A fitted model's guesses for possibly hypothetical materials (not calculations)

ML-r²SCAN, against HSE06's band edges predicts that H at an interstitial site in β-Mg2Si has a defect's deepest level, from the nearer band edge of 0.128 eV.